Estimates for ideal, clean interfaces

* KTaO3 (100) [Pm-3m] on a TlBr (100) [Pm-3m] substrate: ML-r2SCAN+rVV10 work of interfacial separation 0.6 J m-2
* R-3m KDyS2(0001) on R-3m CdCN2(01-12): ML-r2SCAN+rVV10 work of interfacial separation 0.26 J m-2
* ZnV2O6 (001) [C2/m] on a KO (111) [Cmce] substrate: ML-r2SCAN+rVV10 work of interfacial separation 0.33 J m-2
* GaP (100) [F-43m] on a BP (110) [F-43m] substrate: ML-r2SCAN+rVV10 work of interfacial separation 1.59 J m-2
* RbLuO2 (0001) [R-3m] on a Na2S5 (110) [Pnma] substrate: ML-r2SCAN+rVV10 work of interfacial separation 0.42 J m-2
* Fm-3m GeTe(111) on R-3m RbDyO2(0001): ML-r2SCAN+rVV10 work of interfacial separation 0.37 J m-2
* Sc2C (10-10) [P-3m1] on a GdVO4 (100) [I41/amd] substrate: ML-r2SCAN+rVV10 (remark: this method failed a lab check: work of separation) work of interfacial separation 2.04 J m-2
* Cmmm Ta5B6(010) on Cmce KO(010): ML-r2SCAN+rVV10 (remark: this method failed a lab check: work of separation) work of interfacial separation 0.63 J m-2